Predictions of a model fitted to DFT for known or invented materials

When amorphous (La₂O₃)₀.₄₀₈(TiO₂)₀.₄₃₇(ZrO₂)₀.₁₅₅ is calculated with ML-r2SCAN+rVV10 (remark: a learned potential made the glass), the ρ is 5.59 g/cm^3. We ran ML-r2SCAN+rVV10 on amorphous Al67Mo33 oxide (remark: a learned potential made the glass) and found that its ρ is 4.19 g/cm^3. When amorphous Co57B37Al6 is calculated with ML-DFT (r2SCAN) (remark: a learned potential made the glass), the ρ is 7.38 g/cm^3. When amorphous (SiO₂)₀.₆₁₁(Al₂O₃)₀.₂₇₁(Na₂O)₀.₁₁₈ is calculated with ML-r2SCAN+rVV10 (remark: a learned potential made the glass), the ρ is 2.47 g/cm^3. We ran ML-r2SCAN+rVV10 on amorphous (ZrO₂)₀.₈₈₃(Ga₂O₃)₀.₁₀₁(Nb₂O₅)₀.₀₁₇ (remark: a learned potential made the glass) and found that its ρ is 5.45 g/cm^3. We ran ML-r2SCAN+rVV10 on amorphous (In₂O₃)₀.₅₀₈(Ga₂O₃)₀.₁₃₁(ZnO)₀.₁₉₇(SnO₂)₀.₁₆₄ (remark: a learned potential made the glass) and found that its ρ is 6.52 g/cm^3. We ran ML-r2SCAN+rVV10 on amorphous (In₂O₃)₀.₁₇(GeO₂)₀.₃₂₇(ZnO)₀.₃₁₆(HfO₂)₀.₁₈₇ (remark: a learned potential made the glass) and found that its ρ is 6.35 g/cm^3. When amorphous (Al₂O₃)₀.₇₆(Y₂O₃)₀.₂₄ is calculated with ML-r2SCAN+rVV10 (remark: a learned potential made the glass), the ρ is 3.70 g/cm^3. When amorphous (HfO₂)₀.₇₉₅(Lu₂O₃)₀.₂₀₅ is calculated with ML-r2SCAN+rVV10 (remark: a learned potential made the glass), the ρ is 9.42 g/cm^3. We ran ML-r2SCAN+rVV10 on amorphous Fe₁₅Te₃₁Se₅₄ (remark: a learned potential made the glass) and found that its ρ is 5.00 g/cm^3. When amorphous Bi71Pb29 oxide is calculated with ML-r2SCAN+rVV10 (remark: a learned potential made the glass), the ρ is 8.23 g/cm^3. When amorphous La₄₇Ta₄₄P₉ is calculated with ML-DFT (r2SCAN) (remark: a learned potential made the glass), the ρ is 9.36 g/cm^3.